Surrogate-model predictions

Formula & Symmetry & Case & Functional & Result \\
\hline
diamond cubic Si & Fd-3m & Ga on Si's site next to interstitial Cl & surrogate DFT-HSE06 & binding energy (positive if they attract) (Ga_Si(-1) + Cl_i(+1) → Ga_Si–Cl_i(0)) 0.76 eV \\
wurtzite AlN & P6$_3$mc, hexagonal & defect pair of arsenic replacing aluminum and a hydrogen interstitial defect & surrogate DFT-HSE06 & binding energy (positive if they attract) (between neutral defects) 2.17 eV \\
α-quartz SiO$_2$ & - & defect pair of niobium replacing silicon and a missing silicon atom & ML-predicted DFT-HSE06 & binding energy (positive if they attract) (between neutral defects) 4.75 eV \\
monoclinic HfO2 & P21/c & Na on Hf's site next to Sn on Hf's site & ML-estimated DFT-HSE06 & binding energy (positive if they attract) (Fermi level at the conduction band's bottom) -0.96 eV \\
zinc-blende ZnSe & F-43m & In on Zn's site next to Si on Se's site & surrogate DFT-HSE06 & binding energy (positive if they attract) (In_Zn(+1) + Si_Se(0) → In_Zn–Si_Se(+1)) 0.31 eV \\
α-SnO & P4/nmm, tetragonal & defect pair of lithium replacing tin and nitrogen replacing oxygen & surrogate DFT-HSE06 & binding energy (positive if they attract) (Fermi level at the conduction band's bottom) -0.4 eV \\
monoclinic ZrO$_2$ & P2$_1$/c, monoclinic & defect pair of antimony replacing zirconium and silicon replacing zirconium & surrogate DFT-HSE06 & binding energy (positive if they attract) (Sb_Zr(+1) + Si_Zr(0) → Sb_Zr–Si_Zr(+1)) 0.39 eV \\
wurtzite GaN & P63mc & O on N's site next to Se on N's site & ML-predicted DFT-HSE06 & binding energy (positive if they attract) (O_N(+1) + Se_N(+1) + 2 e⁻ → O_N–Se_N(0)) -0.29 eV \\